# Predictions of a model fitted to DFT for real and hypothetical materials

triclinic BNi$_2$Pd$_8$ (P-1) was studied in ML-DFT-r2SCAN, where its density equals 11 g/cm³. Within ML-r²SCAN+U, monoclinic Zn$_2$Fe$_3$O$_8$ (C2/m) is found to have a density of 5.2 g/cm³. Within ML-DFT-r2SCAN, monoclinic HgScGaHfO$_6$ (P2/m) is found to have a density of 7.8 g/cm³. Within ML-DFT-r2SCAN, rhombohedral Na$_3$Ca$_4$LaTa$_2$BiO$_{24}$ (R3) is found to have a density of 4.7 g/cm³.